Estimates from a network trained on simulations.

According to ML-r²SCAN+U, Mg3Mn13Ni2Sb6O42 (I-4m2) (remark: without LO-TO splitting) has a highest phonon wavenumber at q = 0 (without LO–TO splitting) of 767 cm⁻¹.
At the ML-r2SCAN level, Ca5La4As3N4 (P-3m1) (remark: without LO-TO splitting) shows a highest phonon wavenumber at q = 0 (without LO–TO splitting) of 468 cm⁻¹.
At the ML-r2SCAN level, Rb3NaV2O7 (C2/m) (remark: without LO-TO splitting) shows a highest phonon wavenumber at q = 0 (without LO–TO splitting) of 932 cm⁻¹.
According to ML-r2SCAN, AgZnBiF6 (P-31c) (remark: without LO-TO splitting) has a highest phonon wavenumber at q = 0 (without LO–TO splitting) of 446 cm⁻¹.
According to ML-r²SCAN+U, K2Rb3Sr5In5O15 (Cmcm) (remark: without LO-TO splitting) has a highest phonon wavenumber at q = 0 (without LO–TO splitting) of 648 cm⁻¹.
At the ML-r²SCAN+U level, CrH2P3O10·2H2O (P2/c) (remark: without LO-TO splitting) shows a highest phonon wavenumber at q = 0 (without LO–TO splitting) of 3675 cm⁻¹.
At the ML-r²SCANh level, Y3La2Ga3O12 (Ia-3d) (remark: without LO-TO splitting) shows a highest phonon wavenumber at q = 0 (without LO–TO splitting) of 715 cm⁻¹.
At the ML-r2SCAN level, Ca2PbSnTeSe3 (Cm) (remark: without LO-TO splitting) shows a highest phonon wavenumber at q = 0 (without LO–TO splitting) of 196 cm⁻¹.
According to ML-r2SCAN, RbSnIO6 (P6322) (remark: without LO-TO splitting) has a highest phonon wavenumber at q = 0 (without LO–TO splitting) of 709 cm⁻¹.
At the ML-r2SCAN level, TlY(BO3)2 (R-3) (remark: without LO-TO splitting) shows a highest phonon wavenumber at q = 0 (without LO–TO splitting) of 1221 cm⁻¹.
According to ML-r2SCAN, TiTe7Se8O32 (P1) (remark: without LO-TO splitting) has a highest phonon wavenumber at q = 0 (without LO–TO splitting) of 899 cm⁻¹.
According to ML-r²SCAN+U, MnPtTeO6 (P-42m) (remark: without LO-TO splitting) has a highest phonon wavenumber at q = 0 (without LO–TO splitting) of 713 cm⁻¹.
According to ML-r2SCAN, AcY4Sc3Te3S9 (Pnma) (remark: without LO-TO splitting) has a highest phonon wavenumber at q = 0 (without LO–TO splitting) of 367 cm⁻¹.
At the ML-r2SCAN level, Nb2Sn2B6As10W5 (Aea2) (remark: without LO-TO splitting) shows a highest phonon wavenumber at q = 0 (without LO–TO splitting) of 703 cm⁻¹.
At the ML-r2SCAN level, Ba3Ca2Sn2P6 (P-1) (remark: without LO-TO splitting) shows a highest phonon wavenumber at q = 0 (without LO–TO splitting) of 344 cm⁻¹.
At the ML-r2SCAN level, Tl15As3P2S20 (Imm2) (remark: without LO-TO splitting) shows a highest phonon wavenumber at q = 0 (without LO–TO splitting) of 539 cm⁻¹.
At the ML-r2SCAN level, SrMg4Pd (Pmma) (remark: without LO-TO splitting) shows a highest phonon wavenumber at q = 0 (without LO–TO splitting) of 283 cm⁻¹.
At the ML-r2SCAN level, dolomite-type MgSn(BO3)2 (remark: without LO-TO splitting) shows a highest phonon wavenumber at q = 0 (without LO–TO splitting) of 1257 cm⁻¹.
At the ML-r2SCAN level, CdFe3As2N6 (C2) (remark: without LO-TO splitting) shows a highest phonon wavenumber at q = 0 (without LO–TO splitting) of 798 cm⁻¹.
At the ML-r²SCAN+rVV10 level, Sr2Sb2S5 (P-3m1) (remark: without LO-TO splitting) shows a highest phonon wavenumber at q = 0 (without LO–TO splitting) of 298 cm⁻¹.
At the ML-r2SCAN level, Tl2Pb2S3 (R-3m) (remark: without LO-TO splitting) shows a highest phonon wavenumber at q = 0 (without LO–TO splitting) of 233 cm⁻¹.
According to ML-HSE06, OsTe16S7O56 (Pm) (remark: without LO-TO splitting) has a highest phonon wavenumber at q = 0 (without LO–TO splitting) of 1229 cm⁻¹.
According to ML-r²SCAN+U, SrCa2Ni6W3O18 (Pccn) (remark: without LO-TO splitting) has a highest phonon wavenumber at q = 0 (without LO–TO splitting) of 887 cm⁻¹.
According to ML-r2SCAN, Ce2TiGeO8 (Cc) (remark: without LO-TO splitting) has a highest phonon wavenumber at q = 0 (without LO–TO splitting) of 779 cm⁻¹.